These calculated values have been blurred a little, so none is exact

{"compound": "baddeleyite-type HfO2", "system": "magnesium on the hafnium site next to scandium on the hafnium site", "method": "approximate HSE06", "binding energy of the neutral pair [eV]": 0.72}